Neural-network predictions for possibly hypothetical materials (not calculations):

| Formula | Space group | Case | Method | Remark | Result |
|---|---|---|---|---|---|
| Pd(111) on Sc2O3(110) (bixbyite structure) | - | - | ML-r2SCAN+rVV10 | this method failed a lab check | work of separation (WoS) 1.36 J/m2 |
| Zr3Pd deposited on amorphous ZrO2 | - | - | ML-r²SCAN | a learned potential made the glass; this method failed a lab check | effective workfunction Φ_eff 3.70 eV |
| La3ZnN3 | P4/mmm | - | ML-r²SCAN | - | ΔHf -1.24 eV/atom |
| monoclinic Sr3O2I2 | C2/m, no. 12 | - | ML-r2SCAN+rVV10 | - | conduction-band effective mass 0.43 m_e |
| R3m RbIO3(11-20) on Fd-3m Ge(100) | - | - | ML-r2SCAN+rVV10 with HSE06 band edges | - | VBO (film relative to the substrate) -3.20 eV |
| amorphous Co39Al28P21Si12 oxide | - | - | ML-r2SCAN+rVV10 | a learned potential made the glass | ΔEf -2.57 eV/atom |
| hexagonal TmPtIn | P-62m, no. 189 | - | ML-r²SCAN | - | electrical resistivity at 300 K 40.5 μΩ·cm |
| P-4m2 InGaAs2(100) [zincblende (110)] on P-3m1 BaMg2As2(0001) | - | - | ML-r2SCAN+rVV10 | this method failed a lab check | work of interfacial separation 0.84 J/m2 |
| Rh (111)/LiF (110) stack | - | - | ML-r2SCAN+rVV10 with HSE06 band edges | - | n-type barrier height 6.34 eV |
| tetragonal Sc6Ga2Ir5Ru3 | I4/mmm, no. 139 | - | ML-r²SCAN | - | elastic shear modulus 88 GPa |
| monoclinic BeSiO3 | C2/c, no. 15 | - | ML-r²SCAN | - | effective mass of a hole (m*h) 3.5 m_e |
| trigonal CuAsTeSe | P3m1, no. 156 | (01-12) facet | ML-r²SCAN | - | H2O adsorption energy using the regularized-restored SCAN (r²SCAN) functional -0.38 eV |
| Cs5GeSb3 | C2/m | - | ML-r²SCAN | - | bulk modulus 11.9 GPa |
| monoclinic CsRbGeO2Se | C2/m, no. 12 | (001) facet, from the bulk band edges | ML-r²SCAN | - | ionization potential 4.22 eV |
| rhombohedral AcY2Ag2Nb7 | R-3m, no. 166 | - | ML-r²SCAN | - | plasma frequency 3.30 eV |
| monoclinic IrAsO3 | P21/c, no. 14 | (010) facet | ML-r2SCAN+D4 | - | ionization potential 4.83 eV |